AgSbO3/Ba0.5Sr0.5TiO3 heterojunction (substrate: KTa0.75Nb0.25O3(001)); an ML model of a dielectric-dependent hybrid with spin–orbit coupling (remark: this method failed a lab check); electron barrier from the first layer into the second: 1.98 eV
Ba0.5Pb0.5Hf0.5Ti0.5O3/NaTaO3 heterojunction (substrate: LaGaO3(001)); an ML model of a dielectric-dependent hybrid with spin–orbit coupling (remark: this method failed a lab check); electron barrier from the first layer into the second: -0.08 eV
NaNbO3/CaZrO3 on LaScO3(001); an ML model of a dielectric-dependent hybrid with spin–orbit coupling (remark: this method failed a lab check); electron barrier from the first layer into the second: 2.41 eV
Sr0.5Ca0.5TiO3/SrZr0.5Sn0.5O3 heterojunction (substrate: SrTiO3(001)); an ML model of a dielectric-dependent hybrid with spin–orbit coupling (remark: this method failed a lab check); electron barrier from the first layer into the second: 2.47 eV
β-AlInO3/β-AlIn0.25Ga0.75O3 on β-Al0.5Ga1.5O3(010); an ML model of a dielectric-dependent hybrid with spin–orbit coupling (remark: this method failed a lab check); electron barrier from the first layer into the second: 0.65 eV
β-Al0.5In0.5GaO3/β-Al0.25Ga1.75O3 heterojunction (substrate: β-Ga2O3(−201)); an ML model of a dielectric-dependent hybrid with spin–orbit coupling (remark: this method failed a lab check); electron barrier from the first layer into the second: 0.07 eV
β-Al0.75In0.5Ga0.75O3/β-Ga2O3 heterojunction (substrate: β-Al1.5Ga0.5O3(−201)); an ML model of a dielectric-dependent hybrid with spin–orbit coupling (remark: this method failed a lab check); electron barrier from the first layer into the second: -0.06 eV
β-Al0.75In0.5Ga0.75O3/β-Al1.25In0.25Ga0.5O3 on β-Ga2O3(010); an ML model of a dielectric-dependent hybrid with spin–orbit coupling (remark: this method failed a lab check); electron barrier from the first layer into the second: 0.80 eV
BaSnO3/BaSn0.25Ti0.75O3 heterojunction (substrate: La0.5Y0.5ScO3(001)); an ML model of a dielectric-dependent hybrid with spin–orbit coupling (remark: this method failed a lab check); electron barrier from the first layer into the second: 0.47 eV
β-AlIn0.25Ga0.75O3/β-Ga2O3 heterojunction (substrate: β-Al1.25In0.5Ga0.25O3(−201)); an ML model of a dielectric-dependent hybrid with spin–orbit coupling (remark: this method failed a lab check); electron barrier from the first layer into the second: -0.65 eV
BaTiO3/NaSbO3 heterojunction (substrate: GdScO3(001)); an ML model of a dielectric-dependent hybrid with spin–orbit coupling (remark: this method failed a lab check); electron barrier from the first layer into the second: -1.09 eV
β-Al1.5In0.25Ga0.25O3/β-Al1.25In0.5Ga0.25O3 heterojunction (substrate: β-Al0.75In0.5Ga0.75O3(001)); an ML model of a dielectric-dependent hybrid with spin–orbit coupling (remark: this method failed a lab check); electron barrier from the first layer into the second: -0.36 eV